Surrogate-model predictions for materials that may not exist:

| compound | space group | case | functional | remark | result |
|---|---|---|---|---|---|
| Nb(110) on Ga2O3(010) (β-gallia structure) | - | - | ML-r²SCAN+rVV10 with HSE06 band edges | - | n-SBH 0.52 eV |
| orthorhombic TiNb2C2 | Cmcm, No. 63 | (023) surface plane | ML-r²SCAN | - | specific surface energy 2.38 J m⁻² |
| tetragonal Y8Mg10Sc8Co7 | I-42m, No. 121 | (001) surface plane | ML-r²SCAN | - | HCOO adsorption energy (r2SCAN) -3.86 eV |
| GaAs(110)–ScB2 interface | - | - | ML-r²SCAN | - | specific interfacial energy 0.95 J m⁻² |
| orthorhombic ScSnGe2 | Pnma, No. 62 | - | ML-r²SCAN | - | estimated band gap 0.00 eV |
| Hg8Cd7TcTe8S8 | P1 | - | ML-r²SCAN | - | shear modulus μ 13.3 GPa |
| 4H-SiC(0001)–ZrIr2 interface | - | - | ML-r²SCAN with HSE06 band edges | this method failed a lab check | n-SBH 1.49 eV |
| AlMo2SbO9 | C2/c | Sb on Al's site | ML-HSE | further charges may be stable | acceptor ionization energy (-/0) 3.55 eV |
| crystalline W3AlN4 on a HfSiO4 substrate | - | - | ML-r²SCAN | a learned potential made the glass; this method failed a lab check | effective metal work function 4.50 eV |
| corundum-type Mg4Nb2O9 | - | Ti-for-Nb substitution (TiNb) | ML-HSE | further charges may be stable | acceptor ionization energy (-/0) 0.91 eV |
| tetragonal Ni5Si3 | I4/mcm, No. 140 | (112) surface plane | ML-r²SCAN | - | work function φ 4.82 eV |
| monoclinic Ba2TiO4(10-1) contacted by cubic CoSi(110) | - | - | ML-r²SCAN+rVV10 with HSE06 band edges | this method failed a lab check | n-SBH 2.03 eV |
| La0.8Pb0.2O1.6/GaN stack | - | - | ML-r²SCAN with hybrid band edges | a learned potential made the glass; this method failed a lab check | electron barrier height 0.94 eV |
| Zn2Sb | I4/mmm | (116) surface | ML-r²SCAN+rVV10 | - | work function φ 4.46 eV |
| monoclinic Ag3CrF6 | P2_1/c, No. 14 | (11-3) surface plane | ML-r²SCAN+U+rVV10 | - | specific surface energy 0.62 J m⁻² |
| monoclinic MnHf2S4 | C2/m, No. 12 | (001) surface plane | ML-DFT-LDA | - | work function φ 4.11 eV |
| tetragonal Cu3TaS4 | I-4m2, No. 119 | Cu-on-Ta antisite defect (CuTa) | ML-r²SCAN+rVV10 with HSE06 band edges | further charges may be stable | acceptor ionization energy (-/0) 1.16 eV |
| C2/m PaOBr3(001) on P3121 AlAsO4(01-12) | - | - | ML-r²SCAN+rVV10 with HSE06 band edges | - | valence band step from AlAsO4 to PaOBr3 1.96 eV |
| cubic Cs2NaAlH6 | Fm-3m, No. 225 | (110) surface plane | ML-r²SCAN+rVV10 | - | specific surface energy 0.39 J m⁻² |
| orthorhombic Cu2BeGeSe4 | Pmn2_1, No. 31 | - | ML-r²SCAN | without LO-TO splitting | highest-frequency Γ mode without LO–TO splitting 478 cm-1 |
| rhombohedral Mn2Ti3Nb(PO4)6 | R3, No. 146 | - | ML-r²SCAN+U | - | shear modulus μ 54 GPa |
| Fm-3m ZrN(100) on P63/mmc Na3As(0001) | - | - | ML-r²SCAN+rVV10 with HSE06 band edges | this method failed a lab check | n-SBH -0.48 eV |
| trigonal Ca2MgNb2Rh3 | P3m1, No. 156 | - | ML-r²SCAN | - | formation enthalpy -0.36 eV atom⁻¹ |
| monoclinic C8H5F3O2 | P2_1/c, No. 14 | F-on-H antisite defect (FH) | ML-HSE | further charges may be stable | transition level ε(0/+) measured from the VBM 0.91 eV |
| orthorhombic SrAcCrO4 | Cmcm, No. 63 | - | ML-r²SCAN+U | - | shear modulus μ 85 GPa |
| Mg3Ga2Se6 | R-3m | - | ML-r²SCAN | - | r2SCAN electronic dielectric constant 6.00 |
| Tm0.8Nb0.2O1.7/GaN stack | - | - | ML-r²SCAN with hybrid band edges | a learned potential made the glass; this method failed a lab check; 4f levels left out | electron barrier height 1.28 eV |
| Cu3Be3AlGeTe8 | P-1 | - | ML-r²SCAN+rVV10 | - | shear modulus μ 28.5 GPa |
| amorphous Si27Te63Se10 | - | - | ML-r²SCAN+D3 | a learned potential made the glass | energy of formation per atom -0.02 eV atom⁻¹ |
| trigonal BaMg2P2(10-11) contacted by cubic TmAu(100) | - | - | ML-r²SCAN+rVV10 with HSE06 band edges | this method failed a lab check; 4f levels left out | n-SBH 0.06 eV |
| a-Hf–Te–O (23.7 at.% Hf, 9.7 at.% Te and 66.7 at.% O) | - | - | ML-r²SCAN+rVV10 | a learned potential made the glass | mass density ρ_m 7.95 g/cm3 |
| rhombohedral BiScY2O6 | R3, No. 146 | T/K = 300 | ML-r²SCAN | - | isotopically pure lattice thermal conductivity 3.8 W/mK |